CuNiRu2O6 (P1), at 300 K by ML-r²SCAN => percentage contribution of tunneling to thermal conductivity 3
RbDyBeSe3 (Cmcm), at 300 K by ML-r2SCAN+rVV10 => percentage contribution of tunneling to thermal conductivity 5
YAgW2O8 (P-1), at 300 K by ML-r²SCAN => percentage contribution of tunneling to thermal conductivity 25
ZnGaRhO$_4$ (Imma), 300 K by ML-r2SCAN+U => percentage contribution of tunneling to thermal conductivity 1
Sr$_4$Ta$_2$Cr$_3$PO$_{16}$ (P2$_1$), 300 K by ML-r2SCAN+U => percentage contribution of tunneling to thermal conductivity 29
AgGeF$_6$ (P312), 300 K by ML-r²SCAN => percentage contribution of tunneling to thermal conductivity 10
CuBa$_3$RuO$_6$ (R$\bar{3}$c), 300 K by ML-r²SCAN => percentage contribution of tunneling to thermal conductivity 15
CuAsTeSe (C2/m), 300 K by ML-r²SCAN => percentage contribution of tunneling to thermal conductivity 4
NiGeTeO6 (P-31c), at 300 K by ML-r²SCAN => percentage contribution of tunneling to thermal conductivity 2
NaBiZrTe$_4$ (Imma), 300 K by ML-r²SCAN => percentage contribution of tunneling to thermal conductivity 14
K$_2$PdSe$_2$ (Immm), 300 K by ML-r2SCAN+rVV10 => percentage contribution of tunneling to thermal conductivity 3
ThHSeI (R3m), 300 K by ML-r2SCAN+rVV10 => percentage contribution of tunneling to thermal conductivity 0
MoCoCa2O6 (P2_1/c), temperature: 300 K by ML-r2SCAN+U => percentage contribution of tunneling to thermal conductivity 12
MgBeO2 (Pna21), at 300 K by ML-r²SCAN => percentage contribution of tunneling to thermal conductivity 2
Ca$_2$Nd$_3$Er$_9$Nb$_4$S$_{26}$ (Cm), 300 K by ML-r²SCAN => percentage contribution of tunneling to thermal conductivity 13
CdSe2O7 (P-1), at 300 K by ML-r²SCAN => percentage contribution of tunneling to thermal conductivity 33
CoTiWO6 (P-31c), at 300 K by ML-r2SCAN+U => percentage contribution of tunneling to thermal conductivity 10
LiSi$_6$C$_6$ (P3m1), 300 K by ML-r²SCAN => percentage contribution of tunneling to thermal conductivity 1
NiSc$_2$PbO$_6$ (R3), 300 K by ML-r2SCAN+U => percentage contribution of tunneling to thermal conductivity 3
LiInSiO4 (I-4), at 300 K by ML-r2SCAN+rVV10 => percentage contribution of tunneling to thermal conductivity 2
SrCu$_2$F$_7$ (C2/c), 300 K by ML-r²SCAN => percentage contribution of tunneling to thermal conductivity 26
RaZnO2 (R-3m), at 300 K by ML-r²SCAN => percentage contribution of tunneling to thermal conductivity 3
SrNiPt$_3$O$_8$ (R$\bar{3}$m), 300 K by ML-r2SCAN+U => percentage contribution of tunneling to thermal conductivity 2
Sm$_2$O$_2$(CN$_2$) (P$\bar{3}$m1), 300 K by ML-r²SCAN => percentage contribution of tunneling to thermal conductivity 3